Surrogate-model predictions

Crystal & Theory & Remark & Result \\
\hline
PtGe(001) on Ta2C(10-10) & ML-estimated r2SCAN+rVV10 & - & work per unit area to separate the interface into two free surfaces 4.18 J m⁻² \\
ScAl3(100) on MgGeAs2(001) & ML-estimated r2SCAN+rVV10 & this method failed a lab check: work of separation & work per unit area to separate the interface into two free surfaces 1.9 J m⁻² \\
WC(11-20) on KF(100) & ML-estimated r2SCAN+rVV10 & this method failed a lab check: work of separation & work per unit area to separate the interface into two free surfaces 0.51 J m⁻² \\
Pnma HfSi(210) on P-3m1 CaMg2As2(0001) & ML-estimated r2SCAN+rVV10 & this method failed a lab check: work of separation & work per unit area to separate the interface into two free surfaces 1.1 J m⁻² \\
Bi(0001) on hexagonal ZnS(0001)A & ML-estimated r2SCAN+rVV10 & this method failed a lab check: work of separation & work per unit area to separate the interface into two free surfaces 0.32 J m⁻² \\
Bi4Se3(0001) on Bi2O2Te(101) & ML-estimated r2SCAN+rVV10 & this method failed a lab check: work of separation & work per unit area to separate the interface into two free surfaces 0.35 J m⁻² \\
Cu2ZnSiTe4(110) on LaYO3(100) & ML-estimated r2SCAN+rVV10 & - & work per unit area to separate the interface into two free surfaces 0.83 J m⁻² \\
Ni3C(01-12) on GaPO4(10-12) & ML-estimated r2SCAN+rVV10 & this method failed a lab check: work of separation & work per unit area to separate the interface into two free surfaces 1.81 J m⁻² \\
Re(0001) on IrGe4(10-10) & ML-estimated r2SCAN+rVV10 & - & work per unit area to separate the interface into two free surfaces 3.44 J m⁻² \\
ZrW2(111) on Ta2N(11-2-1) & ML-estimated r2SCAN+rVV10 & - & work per unit area to separate the interface into two free surfaces 5.33 J m⁻² \\
PrHg(111) on ZnSiO3(100) & ML-estimated r2SCAN+rVV10 & this method failed a lab check: work of separation & work per unit area to separate the interface into two free surfaces 2.48 J m⁻² \\
Fe3Al2Si4(010) on Ir(111) & ML-estimated r2SCAN+rVV10 & - & work per unit area to separate the interface into two free surfaces 4.43 J m⁻² \\
P-31m Ta2N(10-10) on P2/c Lu2WO6(101) & ML-estimated r2SCAN+rVV10 & this method failed a lab check: work of separation & work per unit area to separate the interface into two free surfaces 3.1 J m⁻² \\
Cu(100) on NaMgF3(010) & ML-estimated r2SCAN+rVV10 & this method failed a lab check: work of separation & work per unit area to separate the interface into two free surfaces 0.49 J m⁻² \\
V5Si3(110) on trigonal SiO2(01-11) & ML-estimated r2SCAN+rVV10 & this method failed a lab check: work of separation & work per unit area to separate the interface into two free surfaces 2.39 J m⁻² \\
Sn(110) on Ba2MgWO6(100) & ML-estimated r2SCAN+rVV10 & this method failed a lab check: work of separation & work per unit area to separate the interface into two free surfaces 0.77 J m⁻² \\
NiMnSb(110) on LaScO3(100) & ML-estimated r2SCAN+rVV10 & this method failed a lab check: work of separation & work per unit area to separate the interface into two free surfaces 1.91 J m⁻² \\
CuCl(110) on HgCdTe2(112) [zincblende (110)] & ML-estimated r2SCAN+rVV10 & - & work per unit area to separate the interface into two free surfaces 0.28 J m⁻² \\
Ag3Sn(001) on TlInS2(10-10) & ML-estimated r2SCAN+rVV10 & this method failed a lab check: work of separation & work per unit area to separate the interface into two free surfaces 0.55 J m⁻² \\
PbTi3O7(100) on Si(110) & ML-estimated r2SCAN+rVV10 & - & work per unit area to separate the interface into two free surfaces 1.54 J m⁻² \\
Pnma PtSi(100) on Pmc21 InGaN2(100) [wurtzite (11-20)] & ML-estimated r2SCAN+rVV10 & this method failed a lab check: work of separation & work per unit area to separate the interface into two free surfaces 2.56 J m⁻² \\
K(110) on WB(112) (α-MoB structure) & ML-estimated r2SCAN+rVV10 & this method has passed no lab check, and failed one on pairs that react & reversible work per unit area to separate the interface into two free surfaces 1.22 J m⁻² \\
trigonal La2O3(0001) on BeTe(111)B & ML-estimated r2SCAN+rVV10 & - & work per unit area to separate the interface into two free surfaces 1.23 J m⁻² \\
Pm-3m ScAl3(111) on I4/mmm In(101) & ML-estimated r2SCAN+rVV10 & - & work per unit area to separate the interface into two free surfaces 1.57 J m⁻² \\
Fe(110) on MgTa2O6(100) & ML-estimated r2SCAN+rVV10 & this method failed a lab check: work of separation & work per unit area to separate the interface into two free surfaces 1.7 J m⁻² \\
PdGe(101) on TaAs2(10-1) & ML-estimated r2SCAN+rVV10 & - & work per unit area to separate the interface into two free surfaces 2.11 J m⁻² \\
CuPd(110) on top of Ti-ended Ti2SC(0001) (211 MAX structure) & ML-estimated r2SCAN+rVV10 & this method has passed no lab check, and failed one on pairs that react & reversible work per unit area to separate the interface into two free surfaces 4.65 J m⁻² \\
LaRh2(111) on HfIr3(100) & ML-estimated r2SCAN+rVV10 & - & work per unit area to separate the interface into two free surfaces 3.92 J m⁻² \\
LaB6(111) on YOF(0001) & ML-estimated r2SCAN+rVV10 & this method failed a lab check: work of separation & work per unit area to separate the interface into two free surfaces 0.51 J m⁻² \\
Hf(0001) on MgWO4(010) (wolframite structure) & ML-estimated r2SCAN+rVV10 & this method failed a lab check: a work of adhesion's change between two substrates & reversible work per unit area to separate the interface into two free surfaces 2.32 J m⁻² \\
Nb4O5(100) on LaCd(110) & ML-estimated r2SCAN+rVV10 & - & work per unit area to separate the interface into two free surfaces 2.57 J m⁻² \\
NdZn(100) on Nb5B6(010) & ML-estimated r2SCAN+rVV10 & - & work per unit area to separate the interface into two free surfaces 3.61 J m⁻² \\